Surrogate-model predictions for known or invented materials

aluminium oxide hydroxide (space group Pmn2₁)
functional: ML-r2SCAN+U
effective mass of electrons: 0.41 m_0

Fr6SiGe3RhF23 (space group P42nm)
functional: ML-DFT (r2SCAN)
effective mass of electrons: 6.3 m_0

C₁₇H₁₄ClOP (space group P1̄)
functional: ML-r2SCAN+rVV10
effective mass of electrons: 6.4 m_0

Ag1 Cl4 Rb1 (space group C2/c)
functional: ML-r2SCAN+rVV10
effective mass of electrons: 3.2 m_0

Ba2 Ca3 Cd6 F24 Sr1 (space group I4̄m2)
functional: ML-DFT (r2SCAN)
effective mass of electrons: 0.57 m_0

Cr3 Fe2 Hg1 S8 (space group Imm2)
functional: ML-DFT (r2SCAN)
effective mass of electrons: 4.4 m_0

C₁₀H₁₇Cl₅OPdSe₂ (space group P1̄)
functional: ML-r2SCAN+rVV10
effective mass of electrons: 5.2 m_0

As2 F12 Ni1 (space group P1̄)
functional: ML-r2SCAN+U
effective mass of electrons: 6.1 m_0

AgIn2AsSe2 (space group I-4m2)
functional: ML-HSE06 with spin–orbit coupling
effective mass of electrons: 0.058 m_0

Li1 O2 Zr1 (space group P1̄)
functional: ML-r2SCAN+U
effective mass of electrons: 0.90 m_0

Cs1 Fe3 Li2 O12 Pt3 (space group P1̄)
functional: ML-r2SCAN+U
effective mass of electrons: 8.7 m_0

F5 O2 Sb3 (space group P2/c)
functional: ML-r2SCAN+rVV10
effective mass of electrons: 1.47 m_0

Cl1 F1 Nb1 Se2 (space group P1̄)
functional: ML-r2SCAN+rVV10
effective mass of electrons: 1.35 m_0

Cs1 F6 Rh1 Zn1 (space group Imma)
functional: ML-DFT (r2SCAN)
effective mass of electrons: 2.40 m_0

MgSc₂Si₂O₇(OH)₂·H₂O (space group Pna2₁)
functional: ML-DFT (r2SCAN)
effective mass of electrons: 7.5 m_0

Li4 Mg3 P4 Zn1 (space group P3̄1m)
functional: ML-r2SCAN+rVV10
effective mass of electrons: 0.40 m_0

Ba1 K1 O6 Pd1 Ta1 (space group Pnnm)
functional: ML-r2SCAN+rVV10
effective mass of electrons: 0.48 m_0

Bi1 Hg1 K1 Mg1 (space group P3)
functional: ML-DFT (r2SCAN)
effective mass of electrons: 0.237 m_0

Rb3Y6Cu3O16 (space group Pbcm)
functional: ML-r2SCAN+U
effective mass of electrons: 3.2 m_0

Bi1 Ho1 In2 O6 (space group Fm3̄m)
functional: ML-DFT (r2SCAN)
effective mass of electrons: 0.61 m_0

Cl2 Ge10 H16 N4 (space group C2/c)
functional: ML-r2SCAN+rVV10
effective mass of electrons: 0.88 m_0

Cs1 Ga5 Te8 (space group I4̄m2)
functional: ML-r2SCAN+rVV10
effective mass of electrons: 0.261 m_0

Cl6 Cs2 Li1 V1 (space group Fm3̄m)
functional: ML-r2SCAN+U+rVV10
effective mass of electrons: 10.4 m_0

Ni1 O4 Pd1 Zn1 (space group Imma)
functional: ML-r2SCAN+U
effective mass of electrons: 0.60 m_0